Estimated by a model fitted to DFT

[ML-estimated HSE06] monoclinic HfO2 in P21/c, vacancy of O next to interstitial vanadium (V, which isn't a vacancy) (remark: shallow levels aren't counted): transition level below conduction band (+2/+1) = 2.28 eV
[surrogate HSE06] 2H-MoS2, complex of Li in place of one Mo atom and an extra, interstitial C atom (remark: shallow levels aren't counted): +1/0 ionization level above the VBM = 0.33 eV
[ML-r2SCAN] GeO2 in P3121, B migration by the interstitial mechanism, α-quartz, charge +3: hopping barrier for long-range diffusion = 0.85 eV
[ML-predicted HSE06] low quartz (SiO2), single Cu interstitial adjacent to the Si monovacancy: binding energy for E_F pinned at the valence band's top = 1.34 eV